These calculated values have been blurred a little, so none is exact

{"compound": "wurtzite gallium nitride", "system": "nitrogen–arsenic defect pair (N_i–As_N)", "method": "approximate HSE06", "remark": "As_N–N_i(+3) has rearranged away from the named sites", "E_bind for As_N[+] + N_i[2+] -> (As_N–N_i)[3+] (positive = bound) [eV]": 1.67}
{"compound": "wurtzite aluminum nitride", "system": "nitrogen–silicon defect pair (N_i–Si_Al)", "method": "approximate HSE06", "remark": "the host may rearrange around Si_Al–N_i(-2)", "(0/2−) transition level above the valence band [eV]": 4.28}
{"compound": "cubic Y2O3", "space_group": "Ia-3", "system": "F on O's site next to a vacancy of Y", "method": "approximate HSE06", "remark": "at or just beyond a band edge in HSE06", "(2−/4−) transition level above the valence band [eV]": 6}
{"compound": "monoclinic hafnium oxide", "space_group": "P21/c, monoclinic", "system": "substitutional magnesium impurity at the hafnium site (Mg_Hf)", "method": "approximate HSE06", "remark": "the host may rearrange around Mg_Hf(+1)", "(+/0) donor level above the valence band [eV]": 0.58}
{"compound": "disilicon dinitride oxide (Si2N2O)", "space_group": "Cmc21, orthorhombic", "system": "phosphorus–fluorine defect pair (P_Si–F_O)", "method": "approximate HSE06", "remark": "some electrons of F_O–P_Si(-4) may be the host's own; F_O–P_Si(-4) may not be converged; some electrons of P_Si(-3) may be the host's own", "E_bind for F_O[−] + P_Si[3−] -> (F_O–P_Si)[4−] (positive = bound) [eV]": 1.19}
{"compound": "alpha-quartz silica", "system": "phosphorus–magnesium defect pair (P_Si–Mg_Si)", "method": "approximate HSE06", "remark": "the host may rearrange around Mg_Si–P_Si(+1); the host may rearrange around Mg_Si(0)", "E_bind for Mg_Si[0] + P_Si[+] -> (Mg_Si–P_Si)[+] (positive = bound) [eV]": 0.67}
{"compound": "diamond (carbon)", "system": "sulfur–sulfur defect pair (S_C–S_C)", "method": "approximate HSE06", "remark": "S_C–S_C(+3) may not be converged", "(3+/2+) triple donor level above the valence band [eV]": 0}
{"compound": "HfZrO4", "space_group": "Pc", "system": "Al on Hf's site next to W on Hf's site, an ordered alloy", "method": "approximate HSE06", "(2+/+) double donor level above the valence band [eV]": 0.86}
{"compound": "beta-Ga2O3", "space_group": "C2/m", "system": "F on O's site next to a vacancy of Ga", "method": "approximate HSE06", "remark": "v_Ga can rearrange into a lower defect", "E_bind for F_O[+] + V_Ga[0] -> (F_O–V_Ga)[+] (positive = bound) [eV]": 1.01}
{"compound": "hexagonal boron nitride", "system": "magnesium–magnesium defect pair (Mg_B–Mg_B)", "method": "approximate HSE06", "remark": "Mg_B–Mg_B can rearrange into a lower defect", "(0/2−) transition level above the valence band [eV]": 2.83}
{"compound": "zinc-blende gallium phosphide", "system": "diffusion of interstitial indium, charge state +1", "method": "approximate r2SCAN", "energy barrier for three-dimensional migration [eV]": 1.05}
{"compound": "monoclinic ZrO2", "space_group": "P21/c", "system": "Ga on Zr's site next to N on O's site", "method": "approximate HSE06", "E_bind for Ga_Zr[−] + N_O[5+] -> (Ga_Zr–N_O)[4+] (positive = bound) [eV]": 2.89}